A fitted model's guesses

At the ML-HSE06 with spin-orbit coupling where it matters, over all directions level, RbAgHfS3 (P21/m) shows a m_e* of 0.8 m_0. According to ML-r²SCAN+rVV10 with HSE06 band edges, Sn(100) on MgO(001) (rock salt structure) has an n-SBH of 3.9 eV. At the ML-r²SCAN+rVV10 level, amorphous (TiO2)0.432(ZnO)0.432(Ga2O3)0.136 (remark: a learned potential made the glass) shows a Young's modulus E of 104 GPa. At the ML-r2SCAN level, a (001)-oriented tetragonal MnRu4Sn3 surface (No. 140) shows an electron work function of 4.3 eV. According to ML-HSE06, carbon incorporated on the arsenic sublattice (CAs) in cubic PtAs2 (No. 205) (remark: further charges may be stable) has a (-1/0) thermodynamic transition level above the valence band edge of 0.0 eV. According to ML-r²SCAN+rVV10, a (001)-oriented tetragonal ZnBeSe2 surface (No. 115) has an E_vac − E_VBM of 5.6 eV. At the ML-r²SCAN+rVV10 level, monolayer ZrSe2 on TiTe2 shows a rigid work of separation of 0.3 J/m^2. According to ML-r²SCAN+rVV10, amorphous B52C35N8H5 (at.%, mass density 2.817 g cm⁻³) (remark: a learned potential made the glass) has a formation energy per atom of 0.2 eV/atom.